{"formula": "In3GaN4", "sg": "Cm", "case": "N on Ga's site", "xc": "ML-r2SCAN with HSE06 band edges", "remark": "further charges may be stable", "ε(0/+) − E_v [eV]": 0.98}
{"formula": "AlNTa₂", "sg": "P6₃/mmc", "case": "neutral aluminum vacancy (V_Al), Al-rich limit", "xc": "ML-DFT-r2SCAN", "defect formation enthalpy ΔH_f [eV]": 2.37}
{"formula": "Ag₃F₇Zr", "sg": "Cm", "xc": "ML-DFT-HSE06", "clamped-ion dielectric permittivity ε(∞)": 2.71}
{"formula": "Te₀.₂₇S₀.₂₄As₀.₂₁Sb₀.₁₄Ge₀.₁₄ glass", "xc": "ML-r2SCAN+D3", "remark": "a learned potential made the glass", "formation energy per atom (ΔE_f) [eV per atom]": -0.03}
{"formula": "single-layer SnS in contact with TiTe₂", "xc": "ML-r2SCAN+rVV10 with HSE06 band edges", "remark": "this method failed a lab check", "φ_Bn [eV]": 1.72}
{"formula": "amorphous SiO2/HfO2 with an oxide layer of 75% Tm and 25% Mg", "xc": "ML-DFT-r2SCAN", "remark": "a learned potential made the glass; this method failed a lab check; the HfO2 is largely crystalline", "ΔVt [V]": -0.273}
{"formula": "a-Sc₀.₈Ti₀.₂O₁.₆/single-layer WS₂ insulator-semiconductor interface", "xc": "ML-r2SCAN with hybrid band edges", "remark": "a learned potential made the glass; this method failed a lab check", "conduction-band offset (Sc₀.₈Ti₀.₂O₁.₆ minus WS₂) [eV]": 1.75}
{"formula": "amorphous Te oxynitride with 74% N", "xc": "ML-r2SCAN+rVV10", "remark": "a learned potential made the glass", "gravimetric density [g/cc]": 4.94}
{"formula": "O₇Tb₂Ti₂", "sg": "Fd-3m", "xc": "ML-DFT-HSE06", "remark": "4f levels left out", "estimated band-gap energy [eV]": 4.50}
{"formula": "Sb₅Sn₃Ti", "sg": "P-3", "xc": "ML-r2SCAN+rVV10", "ħω_p [eV]": 2.84}
{"formula": "Y3Ga5O12", "sg": "Ia-3d", "case": "Mg on Y's site", "xc": "ML-DD-RSH-CAM", "remark": "further charges may be stable", "ε(−/0) − E_v [eV]": 2.19}
{"formula": "GePt5Ba", "sg": "P4/mmm", "xc": "ML-r2SCAN, quasi-harmonic to first order", "mean linear thermal expansion coefficient at 300 K from r2SCAN [10⁻⁶/K]": 13.1}
{"formula": "amorphous In27Si18S55", "xc": "ML-r2SCAN+D3", "remark": "a learned potential made the glass", "formation energy per atom (ΔE_f) [eV per atom]": -0.56}
{"formula": "In₂O₇Pd₂", "sg": "Fd-3m", "xc": "ML-DFT-r2SCAN", "valence-band hole effective mass [mₑ]": 2.51}
{"formula": "AuCu on GaP(001)", "xc": "ML-DFT-r2SCAN", "areal energy density of the interface [J/m²]": 0.85}
{"formula": "aluminum silicon oxynitride glass (Al₀.₈₇Si₀.₁₃O₁.₂₁₇N₀.₂₃₂)", "xc": "ML-r2SCAN+rVV10", "remark": "a learned potential made the glass", "gravimetric density [g/cc]": 3.08}
{"formula": "B₂CaO₄", "sg": "C2/c", "case": "300 K", "xc": "ML-DFT-r2SCAN", "lattice contribution to thermal conductivity in the isotopically pure limit [W/(m·K)]": 7.1}
{"formula": "In₀.₁₈₇₅Al₀.₁₂₅Ga₀.₆₈₇₅As/In₀.₅₆₂₅Al₀.₀₆₂₅Ga₀.₃₇₅P heterojunction, coherently strained to (001)-oriented Zn₀.₁₂₅Cd₀.₈₇₅Se", "xc": "ML-HSE06 with spin–orbit coupling", "remark": "this method failed a lab check", "valence-band offset (In₀.₁₈₇₅Al₀.₁₂₅Ga₀.₆₈₇₅As minus In₀.₅₆₂₅Al₀.₀₆₂₅Ga₀.₃₇₅P) [eV]": 0.33}
{"formula": "InTiW₃", "sg": "P4/nmm", "case": "(001)-oriented surface", "xc": "ML-DFT-r2SCAN", "work function φ [eV]": 3.78}
{"formula": "CaCo₄La₂Sr", "sg": "Pm", "xc": "ML-DFT-r2SCAN", "compression modulus [GPa]": 36.7}
{"formula": "O₄WZn₂", "sg": "C2/c", "case": "hydrogen at an interstitial site (Hᵢ), growth conditions giving the lowest defect formation energy", "xc": "ML-r2SCAN with HSE06 band edges", "remark": "further charges may be stable", "midgap formation energy [eV]": 1.02}
{"formula": "ε-GaSe (0001)/rhombohedral NaLuS₂ (0001) heterojunction, coincidence cell 2", "xc": "ML-r2SCAN+rVV10 with HSE06 band edges", "valence-band offset (GaSe minus NaLuS₂) [eV]": -1.24}
{"formula": "Al", "case": "dilute Nb impurity", "xc": "ML-DFT-r2SCAN", "solution enthalpy referenced to the pure solute element [eV]": -1.10}
{"formula": "Ta₀.₄₈Ca₀.₃₃La₀.₁₉O₁.₈₁ glass", "xc": "ML-r2SCAN with HSE06's shift", "remark": "a learned potential made the glass; this method failed a lab check", "estimated Tauc-plot optical bandgap [eV]": 5.13}
{"formula": "CuFePdRh", "sg": "F-43m", "xc": "ML-DFT-r2SCAN", "room-temperature resistivity [μΩ·cm]": 6.0}
{"formula": "amorphous Al40Si37Y23 oxynitride with 25% N", "xc": "an ML model of a learned potential", "specific mass [g/cc]": 3.45}
{"formula": "C₂HgS₂Ta₃", "sg": "R-3m", "case": "(10-14)-oriented surface", "xc": "ML-DFT-PBEsol", "work function φ [eV]": 4.45}
{"formula": "Mg2Bi2S5", "sg": "P-3m1", "case": "carriers: electrons", "xc": "ML-HSE06 with spin-orbit coupling where it matters", "effective mass of electrons [mₑ]": 0.39}
{"formula": "LiTm2PS2", "sg": "Pmmm", "xc": "ML-DFT-r2SCAN", "modulus of elasticity in shear [GPa]": 50}
{"formula": "AlAs₂Cs₂Fr", "sg": "Ibam", "xc": "ML-r2SCAN+rVV10", "effective mass of electrons [mₑ]": 0.218}
{"formula": "CoGa₆Na", "sg": "P4/mmm", "xc": "ML-DFT-r2SCAN", "estimated band-gap energy [eV]": 0.00}
{"formula": "BaₓCa₁₋ₓZrS₃ (x = 0.5)/BaTiO₃ heterojunction, coherently strained to (001)-oriented BiScO₃", "xc": "an ML model of a dielectric-dependent hybrid with spin–orbit coupling", "remark": "this method failed a lab check", "valence-band offset (Ba₀.₅Ca₀.₅ZrS₃ minus BaTiO₃) [eV]": -0.50}